Surrogate-model predictions (not calculations)

Calculations on KF(100) with an InAs(111)A overlayer with ML-r²SCAN+rVV10 (remark: this method failed a lab check) yield a W$_{sep}$ of 0.40 J/m2.

Calculations on W$_{5}$Si$_{3}$(100) with a MgO(100) overlayer with ML-r²SCAN+rVV10 (remark: this method failed a lab check) yield a W$_{sep}$ of 1.03 J/m2.

With ML-r²SCAN+rVV10, we obtain for MgTe$_{2}$(100) with a CuInTe$_{2}$(110) overlayer (remark: this method failed a lab check) a W$_{sep}$ of 0.42 J/m2.

With ML-r²SCAN+rVV10, we obtain for GaSe(0001) (P6$_{3}$/mmc) with a TaTe$_{2}$(20$\bar{1}$) overlayer (remark: this method failed a lab check) a W$_{sep}$ of 0.25 J/m2.

With ML-r²SCAN+rVV10, we obtain for R-3m B(10-11) on I-42d SiO2(110) (remark: this method failed a lab check) a W$_{sep}$ of 2.89 J/m2.

Calculations on Dy(0001) with a cubic TaN(100) overlayer with ML-r²SCAN+rVV10 (remark: this method failed a lab check) yield a W$_{sep}$ of 3.01 J/m2.

With ML-r²SCAN+rVV10, we obtain for Pnma NiGe(001) on P63mc CdSe(11-20) (remark: this method failed a lab check) a W$_{sep}$ of 0.93 J/m2.

With ML-r²SCAN+rVV10, we obtain for Imm2 Cu2GeTe3(121) on Pm-3m BaZrO3(100), fit 2 (remark: this method failed a lab check) a W$_{sep}$ of 0.60 J/m2.

Calculations on Pm-3m TbHg(110) on P63/mmc MoSe2(0001) with ML-r²SCAN+rVV10 (remark: this method failed a lab check) yield a W$_{sep}$ of 0.94 J/m2.

With ML-r²SCAN+rVV10, we obtain for Bi$_{2}$Al$_{4}$O$_{9}$(010) with a TlI(001) overlayer (remark: this method failed a lab check) a W$_{sep}$ of 0.35 J/m2.

Calculations on AlP(100) with a hexagonal CdSe(10$\bar{1}$0) overlayer with ML-r²SCAN+rVV10 (remark: this method failed a lab check) yield a W$_{sep}$ of 1.11 J/m2.

Calculations on Mg$_{2}$Si(110) with a PrOCl(001) overlayer with ML-r²SCAN+rVV10 (remark: this method failed a lab check) yield a W$_{sep}$ of 0.42 J/m2.